Calculated results with some random noise added

Crystal, Symmetry, Case, Theory, Result
4H-SiC, #186, chlorine at the carbon position adjacent to arsenic at the silicon position, approximate HSE06 hybrid DFT, (0/+) thermodynamic transition level above the valence band edge 2.51 eV
α-Al2O3, R-3c, La on Al's site next to Zr on Al's site, approximate HSE06 hybrid DFT, "Eb (La_Al^+ + Zr_Al^+ → (La_Al-Zr_Al)^2+, positive = bound) 0.29 eV"
baddeleyite-type HfO2, -, interstitial copper atom adjacent to nitrogen at the oxygen position, approximate HSE06 hybrid DFT, (2+/4+) thermodynamic transition level below the conduction band edge 4.92 eV
monoclinic ZrO2, P21/c, Ge on Zr's site next to Hf on Zr's site, approximate HSE06 hybrid DFT, (2−/0) thermodynamic transition level above the valence band edge 3.1 eV
wurtzite GaN, P63mc, Mn on Ga's site next to Zn on Ga's site, approximate HSE06 hybrid DFT, "Eb (Mn_Ga^2+ + Zn_Ga^- → (Mn_Ga-Zn_Ga)^+, positive = bound) 0.88 eV"
β-Ga2O3, #12, nitrogen at the oxygen position adjacent to calcium at the gallium position, approximate HSE06 hybrid DFT, "Eb (Ca_Ga^- + N_O^0 → (Ca_Ga-N_O)^-, positive = bound) -0.9 eV"
diamond cubic Si, -, interstitial nickel atom adjacent to a substitutional aluminum impurity, approximate HSE06 hybrid DFT, "Eb (EF at midgap, positive = bound) -0.14 eV"
ordered Hf0.5Zr0.5O2, #7, "oxygen vacancy adjacent to tantalum at the hafnium position, modeled as an ordered alloy", approximate HSE06 hybrid DFT, (0/+) thermodynamic transition level above the valence band edge 4.72 eV